1. monoclinic Bi10Mo3O24 (C2, monoclinic), H_O: ML-r2SCAN with HSE06 band edges (remark: further charges may be stable) (1+/0) defect level above the top of the valence band 2.8 eV
2. monoclinic C14H10O6U (C2/m, monoclinic): ML-r2SCAN+rVV10 me* 28 mₑ
3. hexagonal BaZrO3 (barium zirconate) (P63/mmc, hexagonal), V_O: ML-DFT-HSE06 (remark: further charges may be stable) (1+/0) defect level above the top of the valence band 4.2 eV
4. GaO (Imm2), interstitial H: an ML model of the study of a defect (r2SCAN, against HSE06's band edges) (remark: further charges may be stable) defect formation energy E_f (EF at midgap, most favorable chemical potentials) 1.1 eV
5. Ge48S22Te21Se9 glass: ML-r2SCAN with HSE06's shift (remark: a learned potential made the glass; this method failed a lab check) estimated band gap energy by the Tauc method 0.6 eV
6. Li9Cr6Fe2Ag3O48 (Pc): ML-r2SCAN+U K0 33 GPa
7. HfBeC (P-6m2): ML-DFT-r2SCAN bulk resistivity at room temperature 12 μΩ·cm
8. monoclinic Li2SnO3 (lithium stannate) (Cc, monoclinic): ML-DFT-r2SCAN modulus of rigidity (G) 51 GPa
9. trigonal CaZn2As2 (10-11) on top of trigonal La2O3 (0001): ML-r2SCAN+rVV10 with HSE06 band edges Ev(CaZn2As2) - Ev(La2O3) 3.2 eV
10. tetragonal BaRhAgIn2 (P4/mmm, tetragonal): ML-DFT-r2SCAN Drude plasma frequency 2.7 eV
11. cubic SrMn3Cu6Te7 (Fm-3m, cubic): ML-DFT-HSE06 (remark: without LO-TO splitting) ω_max(Γ) 207 cm^-1
12. GaAs0.3125Sb0.6875/In0.6875Al0.3125P on InP(001): ML-HSE06+SOC (remark: this method failed a lab check) Ec(In0.6875Al0.3125P) - Ec(GaAs0.3125Sb0.6875) 0.1 eV
13. rhombohedral Si2O(O2)3 (R-3m, rhombohedral): ML-DFT-r2SCAN K0 53 GPa
14. tetragonal Mo2N (001) deposited on tetragonal Zr2Ni (110): ML-r2SCAN+rVV10 (remark: this method failed a lab check) work of separation W_sep 4.1 J m-2
15. hexagonal Ba2HfSn (P63/mmc, hexagonal): ML-DFT-r2SCAN modulus of rigidity (G) 11 GPa
16. La2O3/Ta2O5-doped TiO2 glass (12.4 mol% La2O3 and 11.8 mol% Ta2O5): ML-r2SCAN with HSE06's shift (remark: a learned potential made the glass; this method failed a lab check) estimated band gap energy by the Tauc method 4.2 eV